Rough figures, taken from calculations and perturbed at random

{"formula": "SiO2", "case": "He(i)^0, α-quartz", "xc": "approximate r2SCAN", "migration barrier (along [0 0 1]) [eV]": 0.14}
{"formula": "rhombohedral YOF", "case": "Ta in interstitial configuration carrying total charge +2, unpaired electrons: 1", "xc": "approximate r2SCAN", "remark": "In r2SCAN the search met a form with two or more host atoms on other elements' sites, 2.2 eV under the path's top", "migration energy (within the (0 0 1) plane) [eV]": 4.02}
{"formula": "CdTe", "case": "Sn interstitial, q = +2, zinc-blende", "xc": "approximate HSE06", "energy barrier for diffusion (excluding formation) (in all three dimensions) [eV]": 1.15}
{"formula": "BeO", "sg": "P63mc", "case": "interstitial Cu atom with charge 0, wurtzite, unpaired electrons: 1", "xc": "approximate r2SCAN", "migration barrier (within the (0 0 1) plane) [eV]": 0.89}
{"formula": "4H-SiC", "case": "Zr interstitial [0], unpaired electrons: 2", "xc": "approximate r2SCAN", "remark": "If the spin changes on the way, to 0 unpaired electrons, the barrier in r2SCAN could be as low as 1.45 eV; If the spin changes on the way, to 0 unpaired electrons, the barrier in HSE06 could be as low as 1.50 eV", "migration enthalpy (within the (0 0 1) plane) [eV]": 1.92}
{"formula": "diamond", "case": "+2 state of diffusing Zn interstitials", "xc": "approximate r2SCAN", "migration energy (in all three dimensions) [eV]": 0.92}
{"formula": "zinc-blende InP", "case": "interstitial Sb atoms with charge +1", "xc": "approximate HSE06", "migration barrier (in all three dimensions) [eV]": 1.16}
{"formula": "SnO", "case": "0 state of interstitial He atoms, tetragonal", "xc": "approximate HSE06", "migration barrier (within the (0 0 1) plane) [eV]": 0.38}